Neural-network predictions for known or invented materials (not simulated directly)

formula; symmetry; theory; WF [eV]
orthorhombic Pd₅In₂Ga(120) surface; Pbam; ML-RPBE; 4.42